At the ML-r2SCAN+rVV10 with HSE06 band edges level, a cubic CdSe (110)/TiO2 (112) [I41/amd] stack shows a conduction band lineup (CdSe measured from TiO2) of 0.2 eV.
At the ML-r²SCAN level, MnAuHg in Amm2, no. 38 shows an Im ε_inter at ħω = 1 eV of 31.